{"formula": "(001) monoclinic AgP3S5 surface", "sg": "C2/m", "case": "from the bulk band edges", "xc": "ML-HSE06", "ionization potential (IP) [eV]": 5.69}
{"formula": "TmNbN2", "sg": "R-3m", "case": "neutral N vacancy, N-rich", "xc": "ML-r2SCAN", "formation energy [eV]": 3.23}
{"formula": "orthorhombic Ba3Y3Mo3O14 (barium yttrium molybdenum oxide)", "sg": "Fmm2", "case": "(001)-oriented surface, from the bulk band edges", "xc": "ML-r²SCAN+U", "ionization potential (IP) [eV]": 2.76}
{"formula": "Se-P-S-Sb glass (23 at.% P, 13 at.% S and 13 at.% Sb, balance Se)", "xc": "ML-r²SCAN+rVV10", "remark": "a learned potential made the glass", "formation energy [eV/atom]": -0.09}
{"formula": "Ba3Mg13GeO13", "sg": "P63/mmc", "case": "neutral O vacancy, O-rich", "xc": "ML-r2SCAN", "formation energy [eV]": 6.48}
{"formula": "trigonal Ir2Co3Ge (iridium cobalt germanide)", "sg": "P-3m1", "case": "neutral V(Co), Co-rich growth conditions", "xc": "ML-r2SCAN", "formation energy [eV]": 0.59}
{"formula": "orthorhombic BiCrBGeSe6", "sg": "Pca2_1", "xc": "ML-r²SCAN+rVV10", "predicted energy gap [eV]": 0.44}
{"formula": "rhombohedral potassium lanthanum sulfide", "sg": "R-3m", "case": "N(S)", "xc": "ML-r²SCAN+rVV10 with HSE06 band edges", "remark": "further charges may be stable", "acceptor level (0/-) above Ev [eV]": 1.27}
{"formula": "(213) tetragonal intermetallic Rh2MnBi surface", "sg": "I4/mmm", "xc": "ML-r2SCAN", "surface energy σ [J/m^2]": 1.10}
{"formula": "AlF3", "sg": "Cmcm", "case": "interstitial Cu", "xc": "ML-r²SCAN with HSE06 band edges", "remark": "further charges may be stable", "acceptor level (0/-) above Ev [eV]": 8.44}
{"formula": "KNbxSb1−xO3 (x = 0.25)/La0.5Bi0.5Al0.25Lu0.75O3 heterostructure on a (001) SrTiO3 substrate", "xc": "an ML model of a dielectric-dependent hybrid+SOC", "remark": "this method failed a lab check", "conduction band offset ΔEc (positive if lower in KNb0.25Sb0.75O3) [eV]": 2.18}
{"formula": "triclinic C19H15Br3O", "sg": "P-1", "xc": "ML-r²SCAN+rVV10", "effective mass of a hole (m*h) [m₀]": 7.5}
{"formula": "Sc(0001) on MoSi2(001) (molybdenum disilicide structure)", "xc": "ML-r²SCAN+rVV10", "remark": "this method failed a lab check", "separation work [J/m^2]": 4.04}
{"formula": "InxGa1−xAs (x = 0.8125)/In0.625Al0.3125Ga0.0625P heterostructure on a (001) ZnSe substrate", "xc": "ML-HSE06+SOC", "remark": "this method failed a lab check", "valence band offset ΔEv (positive if lower in In0.625Al0.3125Ga0.0625P) [eV]": 0.86}
{"formula": "In0.1875Al0.8125As0.1875Sb0.8125/In0.125Al0.75Ga0.125Sb heterostructure on a (001) InAs substrate", "xc": "ML-HSE06+SOC", "remark": "this method failed a lab check", "conduction band offset ΔEc (positive if lower in In0.1875Al0.8125As0.1875Sb0.8125) [eV]": -0.01}
{"formula": "Zn(0001) deposited on rutile-type TiO2(110)", "xc": "ML-r²SCAN+rVV10 with HSE06 band edges", "Schottky barrier to the conduction band [eV]": 0.50}
{"formula": "tetragonal K5CoZrNbO5F6", "sg": "P-42_1m", "xc": "ML-PBEsol+U", "ion-clamped dielectric constant": 3.19}
{"formula": "orthorhombic FrSnI3 (francium tin iodide)", "sg": "Cmcm", "xc": "ML-r²SCAN+rVV10", "effective mass of a hole (m*h) [m₀]": 0.272}
{"formula": "N in the Ru matrix (T = 550 K)", "xc": "ML-r2SCAN", "ΔG_seg at grain boundaries [eV]": -1.16}
{"formula": "amorphous Sc0.6Sr0.4O0.79N0.34 on GaN", "xc": "ML-r²SCAN with hybrid band edges", "remark": "a learned potential made the glass; this method failed a lab check", "conduction-edge offset (barrier for electrons) [eV]": 1.10}
{"formula": "tetragonal TlGdW2O8 (thallium gadolinium tungsten oxide)", "sg": "I-4m2", "xc": "ML-r2SCAN", "electron band mass [m₀]": 1.42}
{"formula": "rhombohedral CsIn3Cl4 (cesium indium chloride)", "sg": "R3m", "xc": "ML-G0W0 with spin-orbit coupling", "predicted energy gap [eV]": 3.14}
{"formula": "monoclinic Sc6GaMo3AsO18", "sg": "C2/m", "xc": "ML-r2SCAN", "remark": "without LO-TO splitting", "top zone-centre optical mode [cm⁻¹]": 810}
{"formula": "Se-Ge-Si-Te glass (28 at.% Ge, 18 at.% Si and 11 at.% Te, balance Se)", "xc": "ML-r²SCAN+rVV10", "remark": "a learned potential made the glass", "dens. [g/cm3]": 4.24}